Estimated by a model fitted to DFT

ML-predicted DFT-HSE06 run on c-BN, defect pair of antisite nitrogen on the boron sublattice and manganese in an interstitial position finished: binding energy (N_B⁰ + Mn_i⁺¹ -> (N_B-Mn_i)⁺¹, isolated defects minus complex) = 3.25 eV
ML-predicted DFT-HSE06 run on corundum (Al2O3), defect pair of a lithium dopant on an aluminum site and a tellurium dopant on an oxygen site finished: binding energy (neutral defects, isolated defects minus complex) = 4.21 eV
estimated DFT-HSE06 run on monoclinic ZrO2 in P21/c, Mg on Zr's site next to interstitial Ni finished: binding energy (Mg_Zr⁰ + Ni_i⁺² -> (Mg_Zr-Ni_i)⁺², isolated defects minus complex) = 0.98 eV
ML-estimated DFT-HSE06 run on 2H-MoS2 in P63/mmc, defect pair of a rhenium dopant on a molybdenum site and a zirconium dopant on a molybdenum site finished: binding energy (Fermi energy at the valence band edge, isolated defects minus complex) = 0.82 eV
surrogate DFT-HSE06 run on 4H-SiC in P63mc, B on C's site next to Be on C's site finished: binding energy (B_C⁰ + Be_C⁺¹ -> (B_C-Be_C)⁺¹, isolated defects minus complex) = 1.27 eV
ML-estimated DFT-HSE06 run on alpha-quartz SiO2 in P3221, defect pair of a zinc dopant on a silicon site and hydrogen in an interstitial position finished: binding energy (Zn_Si⁻² + H_i⁺¹ -> (Zn_Si-H_i)⁻¹, isolated defects minus complex) = 3.46 eV
ML-estimated DFT-HSE06 run on sinoite (Si2N2O), defect pair of a fluorine dopant on an oxygen site and vanadium in an interstitial position finished: binding energy (Fermi energy at mid-gap, isolated defects minus complex) = 0.8 eV
ML-estimated DFT-HSE06 run on monoclinic HfO2 in P21/c, Ca on Hf's site next to interstitial N finished: binding energy (Ca_Hf⁻² + N_i⁺¹ -> (Ca_Hf-N_i)⁻¹, isolated defects minus complex) = 1.2 eV
surrogate DFT-HSE06 run on rutile TiO2 in P42/mnm, defect pair of an indium dopant on a titanium site and nickel in an interstitial position finished: binding energy (neutral defects, isolated defects minus complex) = 2.68 eV
ML-estimated DFT-HSE06 run on GaN (gallium nitride), defect pair of a cadmium dopant on a gallium site and cobalt in an interstitial position finished: binding energy (Cd_Ga⁰ + Co_i⁺² -> (Cd_Ga-Co_i)⁺², isolated defects minus complex) = 1.36 eV
ML-predicted DFT-HSE06 run on Si, defect pair of a substitutional phosphorus dopant and a substitutional palladium dopant finished: binding energy (P_Si⁺¹ + Pd_Si⁰ -> (P_Si-Pd_Si)⁺¹, isolated defects minus complex) = 0.54 eV
ML-estimated DFT-HSE06 run on monoclinic Ga2O3, defect pair of a hafnium dopant on a gallium site and copper in an interstitial position finished: binding energy (Hf_Ga⁺¹ + Cu_i⁺² -> (Hf_Ga-Cu_i)⁺³, isolated defects minus complex) = -0.78 eV
surrogate DFT-HSE06 run on AlN (aluminum nitride), defect pair of a manganese dopant on an aluminum site and sodium in an interstitial position finished: binding energy (Mn_Al⁰ + Na_i⁺¹ -> (Mn_Al-Na_i)⁺¹, isolated defects minus complex) = 0.29 eV
ML-DFT-HSE06 run on rutile GeO2 in P42/mnm, interstitial F next to interstitial Fe finished: binding energy (F_i⁰ + Fe_i⁺² -> (F_i-Fe_i)⁺², isolated defects minus complex) = 1.27 eV
estimated DFT-HSE06 run on A-type La2O3, defect pair of a carbon dopant on a lanthanum site and a tin dopant on a lanthanum site finished: binding energy (C_La⁺¹ + Sn_La⁺¹ -> (C_La-Sn_La)⁺², isolated defects minus complex) = 0.69 eV
estimated DFT-HSE06 run on cubic diamond (C), defect pair of a substitutional gold dopant and cobalt in an interstitial position finished: binding energy (Fermi energy at the conduction band edge, isolated defects minus complex) = 3.31 eV
surrogate DFT-HSE06 run on ordered Hf0.5Zr0.5O2 in Pc, defect pair of a gallium dopant on a zirconium site and a lutetium dopant on a zirconium site, an ordered alloy finished: binding energy (Ga_Zr⁺¹ + Lu_Zr⁰ -> (Ga_Zr-Lu_Zr)⁺¹, isolated defects minus complex) = 0.93 eV
ML-DFT-HSE06 run on GaAs (gallium arsenide), defect pair of a bromine dopant on an arsenic site and a carbon dopant on a gallium site finished: binding energy (Br_As⁰ + C_Ga⁰ -> (Br_As-C_Ga)⁰, isolated defects minus complex) = 1.31 eV
surrogate DFT-HSE06 run on bixbyite In2O3 in Ia-3, defect pair of a strontium dopant on an indium site and chlorine in an interstitial position finished: binding energy (Fermi energy at the conduction band edge, isolated defects minus complex) = 0.72 eV
estimated DFT-HSE06 run on rhombohedral LaAlO3 in R-3c, N on O's site next to Si on Al's site finished: binding energy (N_O⁺³ + Si_Al⁺¹ -> (N_O-Si_Al)⁺⁴, isolated defects minus complex) = -0.38 eV